compound  functional  remark  work per unit area to separate the interface into two free surfaces [J m⁻²]
hexagonal Zr3Al3C5(0001)/chalcopyrite CuBS2(110) stack  ML-r2SCAN+rVV10  this method failed a lab check  1.59
hexagonal BN(0001)/hexagonal SrCuAs(10-10) stack  ML-r2SCAN+rVV10  this method failed a lab check  0.32
cubic Mg2Ge(111)/orthorhombic InS(100) stack, coincidence cell 3  ML-r2SCAN+rVV10  this method failed a lab check  0.62
tetragonal Sn(110)/hexagonal TaB2(0001) stack  ML-r2SCAN+rVV10  this method failed a lab check  3.14
fluorite CaF2(110)/orthorhombic MgB7(011) stack  ML-r2SCAN+rVV10  this method failed a lab check  0.87
I-4 ZnAl2Se4(100) on Cmcm V2B3(111)  ML-r2SCAN+rVV10  this method failed a lab check  1.10
hexagonal WN(0001)/cubic CsPbBr3(100) stack  ML-r2SCAN+rVV10  this method failed a lab check  1.45
trigonal Ta2C(01-11)/trigonal CaIr2P2(0001) stack  ML-r2SCAN+rVV10  this method failed a lab check  3.20